At the ML model of the study of a defect (r2SCAN, against HSE06's band edges, with one trapped carrier's self-interaction removed) level, Mg on Y's site in K2NaY2(AsO4)3 (I41/acd) (remark: further charges may be stable) shows a formation energy of the defect with the Fermi level at mid-gap, under growth conditions that favour it of 0.71 eV. At the ML model of the study of a defect (r2SCAN, against HSE06's band edges, with one trapped carrier's self-interaction removed) level, N on the Te site (N_Te) in CuZn2AlTe4 (No. 121) (remark: further charges may be stable) shows a formation energy of the defect with the Fermi level at mid-gap, under growth conditions that favour it of 2.90 eV. At the ML-r2SCAN+rVV10 with HSE06 band edges level, Li on the Mg site (Li_Mg) in MgZn2Te3 (No. 36) (in the growth environment that most promotes this defect) (remark: further charges may be stable) shows a formation energy with the Fermi level at midgap of -0.18 eV. At the ML-r2SCAN+rVV10 with HSE06 band edges level, F on the S site (F_S) in Si2Te3S (No. 8) (in the growth environment that most promotes this defect) (remark: further charges may be stable) shows a formation energy with the Fermi level at midgap of 1.53 eV. At the ML-r2SCAN+rVV10 with HSE06 band edges level, F on the S site (F_S) in KTbS2 (No. 166) (in the growth environment that most promotes this defect) (remark: further charges may be stable) shows a formation energy with the Fermi level at midgap of -0.30 eV. According to ML-r2SCAN with HSE06 band edges, Ga on the Nb site (Ga_Nb) in Ba4Nb2TeO12 (No. 160) (in the growth environment that most promotes this defect) (remark: further charges may be stable) has a formation energy with the Fermi level at midgap of 0.02 eV. At the ML model of the study of a defect (r2SCAN+rVV10, against HSE06's band edges) level, interstitial Ag in Cu2CdGeTe3Se (Cm) (remark: further charges may be stable) shows a formation energy of the defect with the Fermi level at mid-gap, under growth conditions that favour it of 1.05 eV. At the ML model of the study of a defect (r2SCAN+rVV10, against HSE06's band edges) level, interstitial Cl in Ge2TeSe (Pm) (remark: further charges may be stable) shows a formation energy of the defect with the Fermi level at mid-gap, under growth conditions that favour it of 1.65 eV. At the ML-r2SCAN+rVV10 with HSE06 band edges level, Ca vacancy in CaCd4S5 (I-4) (in the growth that favours it most) (remark: further charges may be stable) shows a formation energy with the Fermi level at midgap of 2.11 eV. At the ML-r2SCAN with HSE06 band edges level, As on the P site (As_P) in GaP (No. 186) (in the growth environment that most promotes this defect) (remark: further charges may be stable) shows a formation energy with the Fermi level at midgap of 0.06 eV. According to an ML model of the study of a defect (r2SCAN, against HSE06's band edges), the S interstitial (S_i) in ZnZrO3 (No. 161) (remark: further charges may be stable) has a formation energy of the defect with the Fermi level at mid-gap, under growth conditions that favour it of 3.75 eV. At the ML-r2SCAN+rVV10 with HSE06 band edges level, interstitial Se in Sc2GeSe4 (Fd-3m) (in the growth that favours it most) (remark: further charges may be stable) shows a formation energy with the Fermi level at midgap of 0.94 eV.